A fitted model's guesses for materials that may not exist (not calculations)

[ML-r2SCAN with hybrid band edges] GaN/a-Ge₀.₆Al₀.₄O₁.₁N₀.₄₇ interface (remark: a learned potential made the glass; this method failed a lab check): CBO (Ge₀.₆Al₀.₄O₁.₁N₀.₄₇ relative to GaN) = 1.24 eV
[ML-r2SCAN with hybrid band edges] 1L MoTe₂/a-Ti₀.₉Zr₀.₁O₂ interface (remark: a learned potential made the glass; this method failed a lab check): CBO (Ti₀.₉Zr₀.₁O₂ relative to MoTe₂) = -0.08 eV